an ML model of a learned potential predicts that amorphous S8Sb13Si15Te64 has a mass per unit volume of 5.0 g/cc.
ML-r2SCAN+rVV10 predicts that amorphous As74P11Se15 (remark: a learned potential made the glass) has a density (d) of 4.6 g/cc.
ML-HSE06 + spin-orbit coupling gives InSb/AlSb0.9375As0.0625, strained to In0.5625Ga0.4375Sb (001) (remark: this method failed a lab check) a conduction band offset Ec(AlAs0.0625Sb0.9375) − Ec(InSb) of 0.6 eV.
an ML model of a dielectric-dependent hybrid + spin-orbit coupling predicts that SrHfO3/Sr0.5Ca0.5Hf0.75Sn0.25O3 on PrScO3(001) (remark: this method failed a lab check) has a conduction band offset Ec(Sr0.5Ca0.5Hf0.75Sn0.25O3) − Ec(SrHfO3) of 0.2 eV.
ML-r2SCAN+rVV10 gives amorphous Zn0.31Zr0.3In0.22Sr0.17O1.41 (remark: a learned potential made the glass) a density (d) of 5.6 g/cc.
ML-RPBE gives the (120) surface of Si5Co4 [P4/m] a ΔE_ads(CO) at the RPBE level of -1.3 eV.
ML-r2SCAN+rVV10 with HSE06 band edges predicts that the NaCl(001) (rock salt type)–CuAu(101) interface has an n-type barrier height of 3.2 eV.
ML-r2SCAN+rVV10 predicts that fcc Cu(110) on cubic Y2O3(110) (remark: this method failed a lab check) has a work of separation W_sep of 1.5 J/m^2.
ML-r²SCAN predicts that an isolated Pt impurity in In [#139] has a dissolution energy from the elemental solute of -0.4 eV.
ML-r2SCAN+U predicts that CdIn4O8 [#62] (remark: without LO-TO splitting) has a top zone-centre optical mode of 698 cm^-1.
ML-r2SCAN with hybrid band edges predicts that the amorphous Ti0.7Si0.3O1.22N0.52/GaN interface (remark: a learned potential made the glass; this method failed a lab check) has a conduction band offset (Ti0.7Si0.3O1.22N0.52 relative to GaN) of 0.7 eV.
ML-r²SCAN gives Sr2Mg4Ga3Al [P-4m2] a bulk elastic modulus of 42 GPa.
ML-r2SCAN+rVV10 gives SrAu2GeSe4 [#23] a modulus of rigidity (G) of 9 GPa.
ML-DD-RSH-CAM gives a vacancy on the P sublattice in YGa3P4 [#8] (remark: further charges may be stable) a (0/-1) acceptor level above the valence band of 1.3 eV.
ML-r²SCAN predicts that the (210) surface of CaLaNb2O3N3 [Pmc21] has an ionization potential (IP) of 5.0 eV.
ML-r2SCAN+rVV10 predicts that a single Lu ↔ Cs site swap in CsLuGeS3 [#11] (charge: 0) has a defect formation energy E_form of a closely spaced antisite pair of 3.5 eV.